Estimates from a network trained on simulations for known or invented materials (not first-principles results)

We ran ML-r²SCAN, against HSE06's band edges on a H interstitial defect (H_{i}) in germanium disulphide (I-42d) and found that its min(ET − EV, EC − ET) for the deepest defect level is 1.50 eV.
When a Cl interstitial defect (Cl_{i}) in K18SbP5 (P-6m2) is calculated with ML-r²SCAN, against HSE06's band edges, the min(ET − EV, EC − ET) for the deepest defect level is 0.280 eV.
When a Ga-for-Si substitution (Ga_{Si}) in pyrite-type SiN2 is calculated with ML-r²SCAN, against HSE06's band edges, the min(ET − EV, EC − ET) for the deepest defect level is 0.82 eV.
When a H interstitial defect (H_{i}) in SnHfO4 (Cmmm) is calculated with ML-r²SCAN, against HSE06's band edges, the min(ET − EV, EC − ET) for the deepest defect level is 0.324 eV.
When a P-for-S substitution (P_{S}) in KSI7 (Pc) is calculated with ML-r²SCAN+rVV10, against HSE06's band edges, the min(ET − EV, EC − ET) for the deepest defect level is 0.83 eV.
We ran ML-r²SCAN, against HSE06's band edges on a Bi-for-Ge substitution (Bi_{Ge}) in ordered Sn0.875Ge0.125O2 (Immm) and found that its min(ET − EV, EC − ET) for the deepest defect level is 0.91 eV.
When a Rh-for-Cu substitution (Rh_{Cu}) in GaIn2Cu3Se6 (C2) is calculated with ML-r²SCAN, against HSE06's band edges, the min(ET − EV, EC − ET) for the deepest defect level is 0.297 eV.
We ran ML-r²SCAN, against HSE06's band edges on interstitial H in BaSrZn4Se4 (P21/m) and found that its min(ET − EV, EC − ET) for the deepest defect level is 0.67 eV.
We ran ML-r²SCAN, against HSE06's band edges on interstitial C in In2Ge2O7 (Fd-3m) and found that its min(ET − EV, EC − ET) for the deepest defect level is 0.69 eV.
When interstitial H in AgMg2AlTe4 (I-42m) is calculated with ML-r²SCAN+rVV10, against HSE06's band edges, the min(ET − EV, EC − ET) for the deepest defect level is 1.17 eV.
When a Mg-for-Al substitution (Mg_{Al}) in ordered AlSb0.75P0.25 (P-43m) is calculated with ML-r²SCAN+rVV10, against HSE06's band edges, the min(ET − EV, EC − ET) for the deepest defect level is 0.176 eV.
When interstitial H in CuBS2 (P21/c) is calculated with ML-r²SCAN+rVV10, against HSE06's band edges, the min(ET − EV, EC − ET) for the deepest defect level is 0.85 eV.
We ran ML-r²SCAN, against HSE06's band edges on As on Se's site in La2Zn4Te3Se4 (P-4m2) and found that its min(ET − EV, EC − ET) for the deepest defect level is 0.415 eV.
When a Rh-for-Zr substitution (Rh_{Zr}) in ZrBa2O4 (I4/mmm) is calculated with ML-r²SCAN, against HSE06's band edges, the min(ET − EV, EC − ET) for the deepest defect level is 2.11 eV.
When La on As's site in Sr2AsP (P21/m) is calculated with ML-r²SCAN+rVV10, against HSE06's band edges, the min(ET − EV, EC − ET) for the deepest defect level is 0.360 eV.
When a H interstitial defect (H_{i}) in calcium magnesium disilicate (R3) is calculated with ML-r²SCAN, against HSE06's band edges, the min(ET − EV, EC − ET) for the deepest defect level is 2.42 eV.
We ran ML-r²SCAN, against HSE06's band edges on Pd on Sc's site in Sc11Ta3O24 (P1) and found that its min(ET − EV, EC − ET) for the deepest defect level is 2.43 eV.
We ran ML-r²SCAN+rVV10, against HSE06's band edges on a Mn-for-P substitution (Mn_{P}) in Al2InAsP2 (Cmc2_1) and found that its min(ET − EV, EC − ET) for the deepest defect level is 0.84 eV.
We ran ML-r²SCAN, against HSE06's band edges on a P-for-S substitution (P_{S}) in ordered Ba0.75Ca0.25S (I-43m) and found that its min(ET − EV, EC − ET) for the deepest defect level is 1.47 eV.
When a Na-for-Cd substitution (Na_{Cd}) in ordered Cd0.5Zn0.5S (P-4m2) is calculated with ML-r²SCAN, against HSE06's band edges, the min(ET − EV, EC − ET) for the deepest defect level is 0.442 eV.
When a Ni interstitial defect (Ni_{i}) in anti-K2NiF4-type Bi2Ca4O is calculated with ML-r²SCAN+rVV10, against HSE06's band edges, the min(ET − EV, EC − ET) for the deepest defect level is 0.385 eV.
When interstitial Na in AlF3 (Cmcm) is calculated with ML-r²SCAN, against HSE06's band edges, the min(ET − EV, EC − ET) for the deepest defect level is 1.52 eV.
When a vacant Te site (Va_{Te}) in Fe2BeMgTe4 (P-1) is calculated with ML-r²SCAN+rVV10, against HSE06's band edges, the min(ET − EV, EC − ET) for the deepest defect level is 0.71 eV.
When a F interstitial defect (F_{i}) in yttrium orthoscandate (Ibca) is calculated with ML-r²SCAN, against HSE06's band edges, the min(ET − EV, EC − ET) for the deepest defect level is 1.35 eV.
We ran ML-r²SCAN, against HSE06's band edges on a Fe-for-Cu substitution (Fe_{Cu}) in Sn3Zn3Cu6Se4S8 (Cm) and found that its min(ET − EV, EC − ET) for the deepest defect level is 0.288 eV.
We ran ML-r²SCAN, against HSE06's band edges on a Sb-for-Mo substitution (Sb_{Mo}) in ordered W0.5Mo0.5O3 (Amm2) and found that its min(ET − EV, EC − ET) for the deepest defect level is 1.12 eV.
When a F interstitial defect (F_{i}) in scandium sesquiselenide (Fddd) is calculated with ML-r²SCAN, against HSE06's band edges, the min(ET − EV, EC − ET) for the deepest defect level is 0.348 eV.
We ran ML-r²SCAN, against HSE06's band edges on Li on Ga's site in Ga7InAs8 (F-43m) and found that its min(ET − EV, EC − ET) for the deepest defect level is 0.257 eV.
When interstitial Cl in La3InO6 (Cmc21) is calculated with ML-r²SCAN, against HSE06's band edges, the min(ET − EV, EC − ET) for the deepest defect level is 1.70 eV.
We ran ML-r²SCAN, against HSE06's band edges on an Ag interstitial defect (Ag_{i}) in AlBe2CuTe4 (I-42m) and found that its min(ET − EV, EC − ET) for the deepest defect level is 0.466 eV.
When interstitial H in Mg2Ge (Fm-3m) is calculated with ML-r²SCAN, against HSE06's band edges, the min(ET − EV, EC − ET) for the deepest defect level is 0.146 eV.
We ran ML-r²SCAN+rVV10, against HSE06's band edges on an Au-for-Zn substitution (Au_{Zn}) in ordered Cd0.5Zn0.5Te0.25Se0.75 (C2) and found that its min(ET − EV, EC − ET) for the deepest defect level is 0.75 eV.